| compound | space group | method | result |
|---|---|---|---|
| Al1 Ca2 Pt6 | P3̄m1 | ML-DFT-r2SCAN | Drude plasma frequency 3.69 eV |
| Ca1 Ni1 O8 Os2 | Cmmm | ML-r2SCAN+U | Drude plasma frequency 1.37 eV |
| Br7 Cs2 K1 Tl2 | I4/mmm | ML-r2SCAN+rVV10 | Drude plasma frequency 2.10 eV |
| B2 Fe1 Ni1 Sr1 | I4̄m2 | ML-DFT-r2SCAN | Drude plasma frequency 1.87 eV |
| Co1 Ga8 Lu2 | P4/mmm | ML-DFT-r2SCAN | Drude plasma frequency 5.09 eV |
| Co1 O1 Pt1 Zn1 | I4̄m2 | ML-DFT-r2SCAN | Drude plasma frequency 3.15 eV |
| Au1 Cu5 Mg6 | Cmmm | ML-DFT-r2SCAN | Drude plasma frequency 7.77 eV |
| As4 La8 Rh2 S8 Zr1 | C2/m | ML-DFT-r2SCAN | Drude plasma frequency 1.86 eV |
| Co1 Fe2 Si1 | Pmm2 | ML-DFT-r2SCAN | Drude plasma frequency 5.12 eV |
| Au1 Cu1 Sb1 | Pnma | ML-r2SCAN, from the Fermi surface | mean free-carrier plasma frequency ω_pl 5.47 eV |
| HfMg2Zn3Co2Rh2 | C2/m | ML-DFT-r2SCAN | Drude plasma frequency 2.83 eV |
| ScNi3Ga2 | Cmmm | ML-DFT-r2SCAN | Drude plasma frequency 4.66 eV |
| Ir5 La4 Sn1 | P4/mmm | ML-DFT-r2SCAN | Drude plasma frequency 3.72 eV |
| B2 Fe3 Mo2 | Cmmm | ML-DFT-r2SCAN | Drude plasma frequency 3.99 eV |
| Ag1 Ge4 Pd15 Pt2 | R3m | ML-DFT-r2SCAN | Drude plasma frequency 3.44 eV |
| H1 S6 Sn2 Ta3 | P6₃/mcm | ML-r2SCAN+rVV10, from the Fermi surface | mean free-carrier plasma frequency ω_pl 3.09 eV |
| Ag1 Ga5 Pd4 | P4/mmm | ML-DFT-r2SCAN | Drude plasma frequency 6.89 eV |
| La3Ta2NbFe9 | P312 | ML-DFT-r2SCAN | Drude plasma frequency 1.91 eV |
| Ca2Au4InBi3 | P-4m2 | ML-r2SCAN+rVV10 | Drude plasma frequency 3.76 eV |
| In2 O1 Tm6 | Fm3̄m | ML-DFT-r2SCAN | Drude plasma frequency 2.43 eV |
| N1 Nb2 Sb1 | Imm2 | ML-DFT-r2SCAN | Drude plasma frequency 2.11 eV |
| Y2Pd3Zn6 | P-62m | ML-DFT-r2SCAN | Drude plasma frequency 4.59 eV |
| Co3 Ir1 Ni35 Zr11 | F4̄3m | ML-DFT-r2SCAN | Drude plasma frequency 1.92 eV |
| Cu3 La2 Ni1 Sn4 | P4̄m2 | ML-DFT-r2SCAN | Drude plasma frequency 4.44 eV |